Estimates from a network trained on simulations for known or invented materials.

When a sulfur interstitial (S<sub>i</sub>) in ordered MgIn<sub>0.5</sub>Ga<sub>1.5</sub>O<sub>4</sub> (R-3m, #166) is calculated with an ML model of the study of a defect (r2SCAN, against HSE06's band edges) (remark: further charges may be stable), the defect's formation energy in mid-gap, under the growth that favours it is 3.91 eV. When Ni on Ga's site in InGaP2 (P-4m2) is calculated with an ML model of the study of a defect (r2SCAN, against HSE06's band edges) (remark: further charges may be stable), the defect's formation energy in mid-gap, under the growth that favours it is 1.34 eV. When interstitial H in Na8TiSb4 (Fd-3m) is calculated with an ML model of the study of a defect (r2SCAN, against HSE06's band edges) (remark: further charges may be stable), the defect's formation energy in mid-gap, under the growth that favours it is 1.21 eV. When selenium on the germanium site (SeGe) in Sr<sub>2</sub>GeSb<sub>2</sub>Te<sub>2</sub>Se<sub>2</sub>S<sub>3</sub> (P2<sub>1</sub>/m, #11) (growth conditions giving the lowest defect formation energy) is calculated with ML-r2SCAN+rVV10 with HSE06 band edges (remark: further charges may be stable), the formation energy with Fermi level in mid gap is 1.55 eV. When bromine-site chlorine (ClBr) in CsNb<sub>4</sub>Br<sub>11</sub> (Pmma, #51) (growth conditions giving the lowest defect formation energy) is calculated with ML-r2SCAN+rVV10 with HSE06 band edges (remark: further charges may be stable), the formation energy with Fermi level in mid gap is 0.03 eV. When a missing tellurium atom (VTe) in ordered Sb<sub>2</sub>Te<sub>2.25</sub>S<sub>0.75</sub> (P-1, #2) (growth conditions giving the lowest defect formation energy) is calculated with ML-r2SCAN+rVV10 with HSE06 band edges (remark: further charges may be stable), the formation energy with Fermi level in mid gap is 1.00 eV. When oxygen-site carbon (CO) in La<sub>3</sub>AlO<sub>6</sub> (Cmc2<sub>1</sub>, #36) (growth conditions giving the lowest defect formation energy) is calculated with ML-r2SCAN with HSE06 band edges (remark: further charges may be stable), the formation energy with Fermi level in mid gap is 3.20 eV. We ran ML-r2SCAN with HSE06 band edges on magnesium-site copper (CuMg) in MgSiAsP (Cc, #9) (growth conditions giving the lowest defect formation energy) (remark: further charges may be stable) and found that its formation energy with Fermi level in mid gap is 0.69 eV.